Properties predicted by machine learning (not first-principles results):

| Crystal | Symmetry | Method | Result |
|---|---|---|---|
| Fm-3m MgO(100) on R-3 ScCl3(0001) | - | ML-r²SCAN+rVV10 with HSE06 band edges | valence offset (film less substrate) 2.64 eV |
| monoclinic ordered PbSe1.5S4.5 | Cm | ML-r²SCAN+rVV10 | mean electron effective mass 0.98 m_e |